## scandium gallium germanide Sc5Ga2Ge2 (space group Cmce, orthorhombic)
ML-DFT-r2SCAN results
intraband plasma frequency: 2.1 eV